Machine-learning estimates for possibly hypothetical materials

| Formula | Theory | Remark | Mass per unit volume [g/cm^3] |
|---|---|---|---|
| amorphous bismuth zinc gallium oxide (Zn/(Bi+Zn+Ga) = 0.16, Ga/(Bi+Zn+Ga) = 0.15) | ML-r2SCAN+rVV10 | a learned potential made the glass | 7.7 |
| amorphous Al-Bi-O (cation ratio Al:Bi = 83:17) | ML-r2SCAN+rVV10 | a learned potential made the glass | 4.5 |
| amorphous In56Al16Sn14Ga14 oxide | ML-r2SCAN+rVV10 | a learned potential made the glass | 6.2 |
| amorphous tin aluminum germanium oxide (Al/(Sn+Al+Ge) = 0.33, Ge/(Sn+Al+Ge) = 0.17) | ML-r2SCAN+rVV10 | a learned potential made the glass | 5.4 |
| amorphous Ga9W91 | ML-r2SCAN+rVV10 | a learned potential made the glass | 16.6 |
| amorphous aluminum lanthanum hafnium oxide (Al<sub>0.79</sub>La<sub>0.14</sub>Hf<sub>0.07</sub>O<sub>1.535</sub>) | ML-r2SCAN+rVV10 | a learned potential made the glass | 4.3 |
| amorphous La93Ba4Hf3 oxide | ML-r2SCAN+rVV10 | a learned potential made the glass | 6.2 |
| amorphous barium niobium silicon lanthanum oxide (Nb/(Ba+Nb+Si+La) = 0.31, Si/(Ba+Nb+Si+La) = 0.14, La/(Ba+Nb+Si+La) = 0.07) | ML-r2SCAN+rVV10 | a learned potential made the glass | 4.9 |